Q: What does ML-r2SCAN give for amorphous SiO2/HfO2 with a mixed-oxide dipole layer (75% Y, 25% Pm) (remark: a learned potential made the glass; this method failed a lab check; the HfO2 is largely crystalline)?
A: The Vt shift is -0.435 V.

Task: estimate the ML-r2SCAN result for amorphous SiO2/HfO2 with a mixed-oxide dipole layer (50% Ac, 50% Zr) (remark: a learned potential made the glass; this method failed a lab check; the HfO2 is largely crystalline).
Answer: Vt shift -0.408 V

Q: What does ML-r2SCAN give for amorphous SiO2/HfO2 with a mixed-oxide dipole layer (50% Ho, 50% Tl) (remark: a learned potential made the glass; this method failed a lab check; the HfO2 is largely crystalline)?
A: The Vt shift is -0.776 V.

Task: estimate the ML-r2SCAN result for amorphous SiO2/HfO2 with a mixed-oxide dipole layer (75% Rb, 25% Ba) (remark: a learned potential made the glass; this method failed a lab check; the HfO2 is largely crystalline).
Answer: Vt shift -2.050 V